Machine-learning estimates, not calculations

Formula  Space group  Case  Functional  Remark  Result
Ga2O3  C2/m  Fe migration by the interstitial mechanism, β-phase, charge +1  estimated DFT-r2SCAN  -  migration barrier 0.19 eV
AlN  P63mc  Ti_i migration, wurtzite, q=+4  ML-predicted DFT-r2SCAN  -  migration barrier 2.1 eV
HfO2  Pca21  Nb on Hf's site next to interstitial Ni  ML-DFT-HSE06  shallow levels aren't counted  transition level above valence band (+2/+1) 2.88 eV
4H-SiC  -  In-Sn pair (In_C–Sn_C)  surrogate DFT-HSE06  shallow levels aren't counted  transition level above valence band (+1/0) 1.36 eV
theta-Al2O3  -  vacancy-Be pair (V_Al–Be_i)  surrogate DFT-HSE06  shallow levels aren't counted  transition level above valence band (+1/0) 0.42 eV
ZnTe  F-43m  S migration by the interstitial mechanism, zinc-blende, charge -2  ML-predicted DFT-r2SCAN  -  migration barrier 1.27 eV
wurtzite GaN  -  Na-O pair (Na_Ga–O_N)  estimated DFT-HSE06  shallow levels aren't counted  transition level above valence band (+1/0) 0.19 eV
Si-I  -  Se-F pair (Se_Si–F_i)  ML-predicted DFT-HSE06  -  binding energy (positive if they attract) (between neutral defects) 1.52 eV
tetragonal rutile SnO2  -  As-H pair (As_O–H_i)  estimated DFT-HSE06  shallow levels aren't counted  transition level above valence band (+2/+1) 1.46 eV
HfZrO4  Pc  Ta on Hf's site next to W on Hf's site, an ordered alloy  ML-estimated DFT-HSE06  -  binding energy (positive if they attract) (Ta_Hf(-2) + W_Hf(-3) → Ta_Hf–W_Hf(-5)) 0.05 eV
SnO  P4/nmm  Br_i migration, tetragonal, q=-1  ML-DFT-r2SCAN  -  migration barrier 0.27 eV
ZnO  P63mc  Ti_i migration, wurtzite, q=+4  ML-estimated DFT-HSE06  -  migration barrier 1.53 eV
α-quartz SiO2  -  Sb-F pair (Sb_Si–F_i)  ML-predicted DFT-HSE06  -  binding energy (positive if they attract) (Sb_Si(+1) + F_i(0) → Sb_Si–F_i(+1)) 0.37 eV
m-ZrO2  -  Al-Be pair (Al_Zr–Be_Zr)  ML-estimated DFT-HSE06  shallow levels aren't counted  transition level above valence band (-1/-3) 1.91 eV
Sc2O3  Ia-3  diffusion of the Br_O-V_O complex, bixbyite, q=+3  estimated DFT-HSE06  -  migration barrier 1.96 eV
CuAu-I ordered InGaAs2  P-4m2  I-Cr pair (I_As–Cr_i), ordered mixed crystal  ML-predicted DFT-HSE06  -  binding energy (positive if they attract) (I_As(+2) + Cr_i(+1) + 2 e⁻ → I_As–Cr_i(+1)) -0.11 eV